YBi16Sc15O48 (space group R3) | ML-HSE | electronic part of the relative permittivity (εel) 4.93
Ga0.5625Al0.4375N/Zn0.8125Mg0.1875O heterojunction grown on ZnO(10−10) | ML-HSE06 + SOC (remark: this method failed a lab check) | barrier height for holes going from Al0.4375Ga0.5625N to Mg0.1875Zn0.8125O -0.08 eV
triclinic K4MgP14 (space group P-1) | ML-r²SCAN | κL (avg., isotopically pure, 300 K, r2SCAN-BTE) 0.40 W m⁻¹ K⁻¹
amorphous Ti31H49C11N9 at 3.534 g/cm³ | ML-r²SCAN+rVV10 (remark: a learned potential made the glass) | formation energy E_f -0.04 eV/atom
tetragonal ordered Hf0.75Ti0.25O2 (space group I-42m), N dopant on an O site (N_O), in the growth that favours it most | ML-r²SCAN with HSE06 band edges (remark: further charges may be stable) | formation energy with the Fermi level at midgap 1.59 eV
Hf5Sn3 on H-terminated diamond(111) | ML-r²SCAN with HSE06 band edges (remark: this method failed a lab check) | Schottky barrier to the conduction band 4.84 eV
monoclinic In2TeS2(100) surface (space group C2/m), from the bulk band edges | ML-r²SCAN+rVV10 | ionization potential 5.87 eV
Hf3C2As (space group P63/mmc), (11-20) surface | ML-r²SCAN | ΔE_CO* (r2SCAN) -2.10 eV
trigonal MoAs2Te2 (space group P3m1) | ML-DD-r²SCANH with spin-orbit coupling | estimated energy gap 0.94 eV
orthorhombic Ba3Ga2N4 (space group Pnna) | ML-r²SCAN | electron effective mass m* 0.41 mₑ
ZnGeN2(100)/ScAlN2(010) [wurtzite (10-10)] junction | ML-r²SCAN+rVV10 with HSE06 band edges | barrier height for holes going from ZnGeN2 to ScAlN2 0.50 eV
triclinic Zn3(HAsO4)(SeO3)2·H2O(21-1) surface (space group P-1), from the bulk band edges | ML-HSE | ionization potential 8.20 eV